Values estimated by a neural network for materials that may not exist:

## Ag1 Mo3 (space group Pm3̄n, cubic), (210) slab
ML-DFT-r2SCAN results
surface energy: 2.46 J/m²

## Al2 Au2 La1 (space group P3̄m1, trigonal), (0001) slab
ML-DFT-r2SCAN results
surface energy: 1.26 J/m²

## Lu1 Mg1 O5 Sb1 (space group P6₄22, hexagonal), (112̄1) slab
ML-DFT-r2SCAN results
surface energy: 1.31 J/m²

## Mo1 S4 Ta7 Te12 Ti2 (space group P6̄m2, hexagonal), (101̄1) slab
ML-DFT-r2SCAN results
surface energy: 0.70 J/m²

## Hf1 Nb3 Si2 (space group Fmm2, orthorhombic), (113) slab
ML-DFT-r2SCAN results
surface energy: 2.49 J/m²

## AlGa25CoAg10Sn2 (space group Fmm2), (100) surface
ML-DFT-r2SCAN results
surface energy: 0.64 J/m²

## Pr3NiO (space group Pm-3m), (111) surface
ML-DFT-r2SCAN results
surface energy: 0.96 J/m²

## O2 Si1 V4 (space group Cmcm, orthorhombic), (001) slab
ML-DFT-r2SCAN results
surface energy: 1.68 J/m²